## interface of Al0.4375Ga0.5625As0.4375Sb0.5625 with Mg0.8125Cd0.1875Se, pseudomorphic on In0.5Al0.5As0.625P0.375(110)
ML-HSE06 + spin-orbit coupling results
remark: this method failed a lab check
electron barrier from the first layer into the second: -0.2 eV

## interface of Mg0.25Zn0.75Se with Cd0.375Zn0.625S, pseudomorphic on Si(001)
ML-HSE06 + spin-orbit coupling results
remark: this method failed a lab check
electron barrier from the first layer into the second: -0.3 eV

## interface of In0.125Ga0.875As0.1875Sb0.8125 with Ga0.6875Al0.3125Sb, pseudomorphic on InAs(001)
ML-HSE06 + spin-orbit coupling results
remark: this method failed a lab check
electron barrier from the first layer into the second: 0.5 eV

## Al0.125Ga0.875As0.5625Sb0.4375/In0.1875Al0.8125As on AlAs0.375Sb0.625(001)
ML-HSE06 + spin-orbit coupling results
remark: this method failed a lab check
electron barrier from the first layer into the second: 0.3 eV

## interface of AlP0.8125As0.1875 with GaAs, pseudomorphic on In0.125Al0.875As(001)
ML-HSE06 + spin-orbit coupling results
remark: this method failed a lab check
electron barrier from the first layer into the second: 0.2 eV

## interface of AlP0.8125As0.1875 with Al0.9375Ga0.0625As0.6875Sb0.3125, pseudomorphic on In0.4375Ga0.5625As(001)
ML-HSE06 + spin-orbit coupling results
remark: this method failed a lab check
electron barrier from the first layer into the second: 0.6 eV

## interface of AlP0.125As0.875 with Ga0.875In0.125As, pseudomorphic on Si0.625Ge0.375(110)
ML-HSE06 + spin-orbit coupling results
remark: this method failed a lab check
electron barrier from the first layer into the second: 0.1 eV

## interface of Al0.75In0.25As with In0.125Ga0.875As0.6875Sb0.3125, pseudomorphic on GaAs(001)
ML-HSE06 + spin-orbit coupling results
remark: this method failed a lab check
electron barrier from the first layer into the second: -0.2 eV

## Zn0.125Mg0.875S/MgS on GaAs0.5Sb0.5(110)
ML-HSE06 + spin-orbit coupling results
remark: this method failed a lab check
electron barrier from the first layer into the second: 0.2 eV

## interface of InP with Ge, pseudomorphic on Ge(110)
ML-HSE06 + spin-orbit coupling results
remark: this method failed a lab check
electron barrier from the first layer into the second: 0.0 eV

## interface of Ga0.8125Al0.1875As with Al0.125In0.875As, pseudomorphic on Al0.375Ga0.625P(001)
ML-HSE06 + spin-orbit coupling results
remark: this method failed a lab check
electron barrier from the first layer into the second: -0.7 eV

## interface of InP with AlAs, pseudomorphic on AlAs0.875Sb0.125(001)
ML-HSE06 + spin-orbit coupling results
remark: this method failed a lab check
electron barrier from the first layer into the second: 0.3 eV

## interface of Hg0.25Cd0.75Se0.375Te0.625 with CdTe0.875Se0.125, pseudomorphic on CdTe(001)
ML-HSE06 + spin-orbit coupling results
remark: this method failed a lab check
electron barrier from the first layer into the second: 0.5 eV

## interface of Ga0.9375Al0.0625Sb with CdSe, pseudomorphic on InP(001)
ML-HSE06 + spin-orbit coupling results
remark: this method failed a lab check
electron barrier from the first layer into the second: -0.9 eV

## interface of Ge0.71875Si0.28125 with In0.25Al0.3125Ga0.4375As, pseudomorphic on Si0.25Ge0.75(110)
ML-HSE06 + spin-orbit coupling results
remark: this method failed a lab check
electron barrier from the first layer into the second: 0.1 eV

## InP/GaAs0.9375Sb0.0625 on GaP(001)
ML-HSE06 + spin-orbit coupling results
remark: this method failed a lab check
electron barrier from the first layer into the second: 0.3 eV

## interface of GaP0.875As0.125 with In0.875Al0.125As0.4375P0.5625, pseudomorphic on GaSb(001)
ML-HSE06 + spin-orbit coupling results
remark: this method failed a lab check
electron barrier from the first layer into the second: 0.1 eV

## interface of InP0.25As0.75 with In0.3125Al0.4375Ga0.25As, pseudomorphic on In0.875Al0.125P(001)
ML-HSE06 + spin-orbit coupling results
remark: this method failed a lab check
electron barrier from the first layer into the second: 0.6 eV

## interface of Si0.0625Ge0.84375Sn0.09375 with Ge0.59375Si0.40625, pseudomorphic on Ge(110)
ML-HSE06 + spin-orbit coupling results
remark: this method failed a lab check
electron barrier from the first layer into the second: 0.0 eV

## interface of GaP0.125As0.875 with Ga0.0625Al0.9375As, pseudomorphic on GaAs0.3125P0.6875(001)
ML-HSE06 + spin-orbit coupling results
remark: this method failed a lab check
electron barrier from the first layer into the second: -0.4 eV

## In0.5625Ga0.4375As/In0.25Ga0.75As0.25Sb0.75 on ZnSe(001)
ML-HSE06 + spin-orbit coupling results
remark: this method failed a lab check
electron barrier from the first layer into the second: 0.4 eV

## interface of In0.375Al0.4375Ga0.1875As0.3125Sb0.6875 with Al0.5625Ga0.4375As0.375Sb0.625, pseudomorphic on In0.125Ga0.875Sb(001)
ML-HSE06 + spin-orbit coupling results
remark: this method failed a lab check
electron barrier from the first layer into the second: 0.2 eV

## interface of Cd0.75Zn0.25Se with AlSb0.375As0.625, pseudomorphic on AlSb(001)
ML-HSE06 + spin-orbit coupling results
remark: this method failed a lab check
electron barrier from the first layer into the second: 0.7 eV

## interface of InP with Al0.75In0.25Sb, pseudomorphic on InAs(001)
ML-HSE06 + spin-orbit coupling results
remark: this method failed a lab check
electron barrier from the first layer into the second: 0.9 eV

## interface of Al0.875Ga0.125P0.125Sb0.875 with Al0.3125In0.6875As, pseudomorphic on GaP(001)
ML-HSE06 + spin-orbit coupling results
remark: this method failed a lab check
electron barrier from the first layer into the second: 0.1 eV

## interface of Ge0.5Si0.5 with Ge0.625Si0.375, pseudomorphic on Si0.625Ge0.375(110)
ML-HSE06 + spin-orbit coupling results
remark: this method failed a lab check
electron barrier from the first layer into the second: 0.0 eV

## interface of In0.3125Ga0.6875As0.4375P0.5625 with Al0.8125In0.1875P, pseudomorphic on GaAs0.1875P0.8125(001)
ML-HSE06 + spin-orbit coupling results
remark: this method failed a lab check
electron barrier from the first layer into the second: -0.3 eV

## AlAs0.5625P0.4375/AlAs0.625Sb0.375 on GaAs0.5625P0.4375(001)
ML-HSE06 + spin-orbit coupling results
remark: this method failed a lab check
electron barrier from the first layer into the second: 0.0 eV

## interface of Al0.25In0.75As with CdSe, pseudomorphic on InAs(001)
ML-HSE06 + spin-orbit coupling results
remark: this method failed a lab check
electron barrier from the first layer into the second: -0.1 eV

## interface of MgS with Ga0.125In0.875As, pseudomorphic on MgS0.3125Se0.6875(001)
ML-HSE06 + spin-orbit coupling results
remark: this method failed a lab check
electron barrier from the first layer into the second: -1.3 eV

## interface of In0.25Al0.75As0.8125Sb0.1875 with InP0.8125As0.1875, pseudomorphic on Al0.3125Ga0.6875P(001)
ML-HSE06 + spin-orbit coupling results
remark: this method failed a lab check
electron barrier from the first layer into the second: -0.1 eV

## AlAs0.6875Sb0.3125/Al0.9375Ga0.0625As0.6875Sb0.3125 on InP(001)
ML-HSE06 + spin-orbit coupling results
remark: this method failed a lab check
electron barrier from the first layer into the second: 0.0 eV